{"formula": "CuHfS₄Y", "sg": "#74", "case": "(121) surface plane, from the bulk band edges", "xc": "ML-HSE06", "valence band maximum below the vacuum level [eV]": 5.67}
{"formula": "Cl₂F₄K₂Pd", "sg": "#139", "case": "(001) surface plane, from the bulk band edges", "xc": "ML-r2SCAN", "valence band maximum below the vacuum level [eV]": 7.00}